Estimates for ideal, clean interfaces

{"compound": "TiB(101) on top of cubic NbN(100)", "method": "surrogate r2SCAN+rVV10", "work of interfacial separation [J/m^2]": 3.41}
{"compound": "FePt(001) on top of BeTe(111)A", "method": "surrogate r2SCAN+rVV10", "remark": "this method failed a lab check: work of separation", "work of interfacial separation [J/m^2]": 2.2}